These calculated values have been blurred a little, so none is exact

With approximate HSE06 hybrid DFT, we obtain for S$_{O}$–N$_{i}$ in monoclinic hafnium(IV) oxide (remark: S_O–N_i(+5) can rearrange into a lower defect; S_O–N_i(+5) may not be converged; S_O–N_i(+3) can rearrange into a lower defect; S_O–N_i can rearrange into a lower defect; a level of S_O–N_i may be missing) a charge-state transition level (3+/5+) referenced to the VBM of 1.21 eV.